Estimated by a model fitted to DFT

4H-SiC, substitutional Be on the Si sublattice next to In replacing a Si atom
functional: estimated HSE06
pair binding energy (Be_Si(-1) + In_Si(-1) → Be_Si–In_Si(-2)): -0.15 eV

HfO2 (Pca21), Zr on Hf's site next to interstitial vanadium (V, which isn't a vacancy)
functional: surrogate HSE06
pairing energy for n-type limit, EF = Ec (energy released on pairing): -0.06 eV

α-Al2O3, S on O's site next to interstitial Be
functional: ML-HSE06
binding energy (positive if they attract) (between neutral defects): 0.3 eV

wurtzite GaN, Sn_Ga substitution paired with W at a Ga site
functional: ML-predicted HSE06
binding energy of the pair in charge state +2: -0.35 eV

monoclinic ZrO2, S on O's site next to Sr on Zr's site
functional: ML-estimated HSE06
E_B (neutral): 2.78 eV